Neural-network predictions for materials that may not exist (not first-principles results).

- PtIr2Mo (Ama2): ML-DFT-r2SCAN ω_p 3.67 eV
- SnCeTl2Te4 (P2/m): ML-r2SCAN+rVV10 ω_p 1.54 eV